According to ML-r2SCAN+U, Ca3Mn4Si3O12S in P-43n has an average electron effective mass of 0.5 m_0.
According to ML-r2SCAN, CsHSe2O6F2 in C2/c has an average electron effective mass of 0.9 m_0.
According to ML-r2SCAN+rVV10, MnV2Se4 in P-3m1 has an average electron effective mass of 2.3 m_0.
At the ML-r2SCAN level, MgSO4·H2O in P-1 shows an average electron effective mass of 0.5 m_0.
According to ML-r2SCAN+U, Na2MnTl4HgF12 in Pm has an average electron effective mass of 1.1 m_0.
At the ML-r2SCAN+rVV10 level, C20H18B2N2O12 in P-1 shows an average electron effective mass of 6 m_0.
At the ML-r2SCAN+rVV10 level, Na2GeO2(OH)2·4H2O in P-1 shows an average electron effective mass of 0.5 m_0.
At the ML-HSE06 with spin-orbit coupling where it matters, over all directions level, CdSnAs2 in I-42d (carriers: electrons) shows an average electron effective mass of 0.05 m_0.
At the ML-r2SCAN+rVV10 level, RbAg2VO4 in I-42m shows an average electron effective mass of 0.8 m_0.
According to ML-r2SCAN, Sr3Tl2CdH14O14 in P1 has an average electron effective mass of 0.5 m_0.
According to ML-r2SCAN+rVV10, K2Zr2ZnReCl34 in C2221 has an average electron effective mass of 22 m_0.
At the ML-r2SCAN+U level, NiAlGaO4 in C2221 shows an average electron effective mass of 0.4 m_0.
According to ML-r2SCAN+U, Nd3IrO6 in R-3 has an average electron effective mass of 3 m_0.
At the ML-r2SCAN level, ordered FrHg0.5Cd0.5F3 in Fm-3m shows an average electron effective mass of 0.4 m_0.
At the ML-r2SCAN+rVV10 level, Ag2HgSnSe2O2 in C2 shows an average electron effective mass of 0.14 m_0.
At the ML-r2SCAN+U level, TiV2O6 in Amm2 shows an average electron effective mass of 2.4 m_0.
According to ML-r2SCAN, K2Pd(WO4)2 in P-1 has an average electron effective mass of 7 m_0.
According to ML-r2SCAN+rVV10, H11C4BrN12Cl2O2 in P21 has an average electron effective mass of 9 m_0.
At the ML-r2SCAN+rVV10, without spin-orbit coupling, over all directions level, SrInGaSe4 in P4/nbm shows an average electron effective mass of 0.3 m_0.
According to ML-r2SCAN+U+rVV10, W4SeCl11 in P1 has an average electron effective mass of 11 m_0.
According to ML-HSE06 with spin-orbit coupling where it matters, over all directions, ZnMn2MoO6 in R3 has an average electron effective mass of 2.0 m_0.
At the ML-r2SCAN+rVV10 level, KLaBeTe3 in Cmcm shows an average electron effective mass of 0.6 m_0.
According to ML-r2SCAN, Ac2NTiO8 in Cm has an average electron effective mass of 10 m_0.
At the ML-r2SCAN level, Be4MoO7 in P63mc shows an average electron effective mass of 3 m_0.